Estimates, from a fitted model

Columns: ML-estimated thermal conductivity [W/(m K)]; ML-estimated bulk modulus [GPa]
BaGa2SiO6 2.7, 110
Ho3Hg3S2Br9Cl2 0.45, 22
ScNiAs 5.4, 130
RhSnTa 9, 170
NaSrAsS3 1.0, 30
AlZnSnP3 7.5, 75
BeSiP2 65, 100
PtNiAs 8, 180
orthorhombic Ag2SiS3 (#36) 0.27, 55
Na2ZrSeO6 2.9, 110
NaTb(WO4)2 2.6, 110
CsBr0.48I0.52 0.8, 14
CrAs2 6.4, 120
RbAg2I3 0.16, 11
Cu0.3SZn0.7 8, 80
RbScTi2W2O12 2.0, 100